| crystal | space group | system | theory | result |
|---|---|---|---|---|
| orthorhombic Gd6 In9 P8 Ti1 | Immm, No. 71 | (112) face | ML-r2SCAN+rVV10 | γ_surf 0.87 J/m² |
| monoclinic Pd4 Y3 Zn2 | C2/m, No. 12 | - | ML-r²SCAN | K0 97 GPa |
| cubic C(110)/proustite Ag3AsS3(11-20) heterojunction | - | - | ML-r2SCAN+rVV10 with HSE06 band edges | valence-band offset (C minus Ag3AsS3) -1.17 eV |
| orthorhombic Ba4 Ir2 O10 Rh1 | Cmc2_1, No. 36 | - | ML-HSE06 | ε_inf 6.98 |